{"compound": "amorphous Ga₆₃Ge₃₅Se₂", "method": "ML-DFT-r2SCAN", "remark": "a learned potential made the glass", "static relative permittivity εr": 21.4}
{"compound": "amorphous Si₀.₇Hf₀.₃O₁.₃₃N₀.₄₄", "method": "ML-DFT-r2SCAN", "remark": "a learned potential made the glass", "static relative permittivity εr": 8.4}
{"compound": "amorphous As17Se41S42", "method": "ML-DFT-r2SCAN", "remark": "a learned potential made the glass", "static relative permittivity εr": 7.46}
{"compound": "amorphous PbO–GeO₂–Ga₂O₃ (75.5 mol% PbO, 18.1 mol% GeO₂, 6.4 mol% Ga₂O₃)", "method": "ML-DFT-r2SCAN", "remark": "a learned potential made the glass", "static relative permittivity εr": 17.7}
{"compound": "amorphous Zr₀.₆₃Al₀.₂₄Sr₀.₁La₀.₀₃O₀.₉₂N₀.₅₆", "method": "ML-DFT-r2SCAN", "remark": "a learned potential made the glass", "static relative permittivity εr": 21.4}
{"compound": "amorphous SiO₂–B₂O₃–CaO–Al₂O₃ (66.3 mol% SiO₂, 15.1 mol% B₂O₃, 13.3 mol% CaO, 5.4 mol% Al₂O₃)", "method": "ML-DFT-r2SCAN", "remark": "a learned potential made the glass", "static relative permittivity εr": 4.95}
{"compound": "amorphous Nb₀.₈₈Ca₀.₁₂O₁.₆N₀.₄₈", "method": "ML-DFT-r2SCAN", "remark": "a learned potential made the glass", "static relative permittivity εr": 27.2}
{"compound": "amorphous SiO₂–B₂O₃–WO₃ (79.6 mol% SiO₂, 10.5 mol% B₂O₃, 9.9 mol% WO₃)", "method": "ML-DFT-r2SCAN", "remark": "a learned potential made the glass", "static relative permittivity εr": 4.10}
{"compound": "amorphous Hf₀.₅₇Ca₀.₄₃O₀.₃₆N₀.₈₁", "method": "ML-DFT-r2SCAN", "remark": "a learned potential made the glass", "static relative permittivity εr": 19.1}
{"compound": "amorphous Nb38S62", "method": "ML-DFT-r2SCAN", "remark": "a learned potential made the glass", "static relative permittivity εr": 18.2}
{"compound": "amorphous SiO₂–CaO–Li₂O (66.7 mol% SiO₂, 25.8 mol% CaO, 7.5 mol% Li₂O)", "method": "ML-DFT-r2SCAN", "remark": "a learned potential made the glass", "static relative permittivity εr": 6.71}
{"compound": "amorphous TiO₂–Ga₂O₃–MgO (66.7 mol% TiO₂, 17 mol% Ga₂O₃, 16.4 mol% MgO)", "method": "ML-DFT-r2SCAN", "remark": "a learned potential made the glass", "static relative permittivity εr": 20.6}